Estimates for ideal, clean interfaces

At the ML-estimated r2SCAN+rVV10 level, Pm-3m Ti3InN (100) grown on F-43m GaAs (110) (remark: this method failed a lab check: work of separation) shows a W_sep of 2.08 J/m2. According to ML-estimated r2SCAN+rVV10, Pt-ended PtCoO2 (0001) covered by V (110) (remark: this method has passed no lab check, and failed one on pairs that react) has a W_sep of 7.72 J/m2. According to ML-estimated r2SCAN+rVV10, Pm-3m AuZn(110) on P21/m HfSe3(10-1) (remark: this method failed a lab check: work of separation) has a W_sep of 0.94 J/m2. According to ML-estimated r2SCAN+rVV10, Cmcm TiSi2 (010) grown on Pmmn Ag3Sn (100) has a W_sep of 2.06 J/m2. At the ML-estimated r2SCAN+rVV10 level, CuPd(110) on Li3PO4(110) (lithiophosphate structure) (remark: this method failed a lab check: a work of adhesion's change between two substrates) shows a W_sep of 0.61 J/m2. According to ML-estimated r2SCAN+rVV10, Pm-3m HoMg (100) grown on Fm-3m LiI (100) (remark: this method failed a lab check: work of separation) has a W_sep of 0.58 J/m2. According to ML-estimated r2SCAN+rVV10, Fm-3m NdS (100) grown on Pnma GeS (100) (remark: this method failed a lab check: work of separation) has a W_sep of 0.91 J/m2. At the ML-estimated r2SCAN+rVV10 level, P21/m Nb2Se3(10-1) on Pm-3m VTc(110) shows a W_sep of 2.17 J/m2. At the ML-estimated r2SCAN+rVV10 level, I4/mmm TaNi2 (112) grown on Pa-3 ZnSe2 (100) (remark: this method failed a lab check: work of separation) shows a W_sep of 3.54 J/m2. According to ML-estimated r2SCAN+rVV10, Pm-3m YPt3(110) on P42/mnm V8N(110) has a W_sep of 5.7 J/m2. According to ML-estimated r2SCAN+rVV10, P63/mmc InSe (0001) grown on Fm-3m Rb2O (111) has a W_sep of 0.33 J/m2. According to ML-estimated r2SCAN+rVV10, I4/mmm Ba2ZnN2 (101) grown on R-3m Ba2NF (0001) has a W_sep of 0.47 J/m2. According to ML-estimated r2SCAN+rVV10, TiSi (210) covered by Ca (001) (remark: this method has passed no lab check, and failed one on pairs that react) has a W_sep of 1.78 J/m2. According to ML-estimated r2SCAN+rVV10, tetragonal zirconia-type HfO2 (001) covered by Ag (001) (remark: this method failed a lab check: a work of adhesion's change between two substrates) has a W_sep of 0.69 J/m2. According to ML-estimated r2SCAN+rVV10, C2/m HgCdO2(11-1) on R-3m RbSmO2(10-11) has a W_sep of 0.91 J/m2. According to ML-estimated r2SCAN+rVV10, Pm-3m Sc3InN (110) grown on P-6m2 WN (10-10) has a W_sep of 2.6 J/m2. According to ML-estimated r2SCAN+rVV10, Pm-3m TmMg (100) grown on P63/mcm Zr5Ge3 (10-10) has a W_sep of 2.77 J/m2. At the ML-estimated r2SCAN+rVV10 level, Pnma NiSi(011) on R-3m RbNdS2(10-11) (remark: this method failed a lab check: work of separation) shows a W_sep of 0.93 J/m2. At the ML-estimated r2SCAN+rVV10 level, Fd-3m TiW (110) [bcc (110)] grown on Fm-3m Ag (100) shows a W_sep of 3.05 J/m2. At the ML-estimated r2SCAN+rVV10 level, Pm-3m LaCd (100) grown on Fm-3m TiN (100) shows a W_sep of 1.63 J/m2. According to ML-estimated r2SCAN+rVV10, Pm-3m Ca3SnO (100) grown on Pa-3 MgTe2 (100) has a W_sep of 1.26 J/m2. At the ML-estimated r2SCAN+rVV10 level, P63mc MgTe (11-20) grown on R-3m RbNdO2 (10-14) shows a W_sep of 0.71 J/m2. At the ML-estimated r2SCAN+rVV10 level, Pm-3m Ni3Si (110) grown on I4/m Nb5Se4 (110) shows a W_sep of 2.61 J/m2. According to ML-estimated r2SCAN+rVV10, Fm-3m Ag(111) on P-6m2 GaSe(0001) (remark: this method failed a lab check: work of separation) has a W_sep of 0.53 J/m2. At the ML-estimated r2SCAN+rVV10 level, P4/mmm PdHg (111) grown on P63/mcm Y5Si3 (10-10) shows a W_sep of 3.32 J/m2. According to ML-estimated r2SCAN+rVV10, P-43m Cu3TaTe4 (100) grown on I4/mmm SnF4 (001) has a W_sep of 0.44 J/m2. According to ML-estimated r2SCAN+rVV10, Fdd2 PtF4 (010) grown on Fm-3m NaCl (100) has a W_sep of 0.39 J/m2. According to ML-estimated r2SCAN+rVV10, I4/mmm Ca4As2O (001) grown on Pm-3m KMgF3 (100) has a W_sep of 0.63 J/m2. According to ML-estimated r2SCAN+rVV10, P63/mmc Ru (0001) grown on P63mc CdSe (10-10) (remark: this method failed a lab check: work of separation) has a W_sep of 1.81 J/m2. At the ML-estimated r2SCAN+rVV10 level, Pm-3m TmTl (111) grown on Pm-3m YPd3 (111) shows a W_sep of 2.6 J/m2. At the ML-estimated r2SCAN+rVV10 level, Fm-3m Rb2PtCl6 (110) grown on Cmc21 Ag2GeS3 (100) shows a W_sep of 0.2 J/m2. At the ML-estimated r2SCAN+rVV10 level, Ni(111) on CaTiO3(001) (orthorhombic perovskite structure) (remark: this method failed a lab check: a work of adhesion's change between two substrates) shows a W_sep of 1.28 J/m2.